Crystal; Space group; Theory; Shear modulus [GPa]
Zr5NbCo3Cu2Rh3; Pmma; ML-DFT-r2SCAN; 61
Ta2OF4; C2/m; ML-DFT-r2SCAN; 36.1